Estimates for ideal, clean interfaces

ML-r²SCAN+rVV10 gives Ni3Sn4(20-1) [C2/m] on top of Cu(100) [Fm-3m] a work of separation of 2.5 J/m².
ML-r²SCAN+rVV10 predicts that Fm-3m K2SnCl6(110) on P63/mmc YSF(0001) has a work of separation of 0.5 J/m².
ML-r²SCAN+rVV10 gives Fm-3m YB12(110) on I-42m Cu2HgGeS4(110) (remark: this method failed a lab check: work of separation) a work of separation of 1.9 J/m².
ML-r²SCAN+rVV10 predicts that F-43m BeTe(111)B on R-3m RbDyS2(0001) has a work of separation of 0.5 J/m².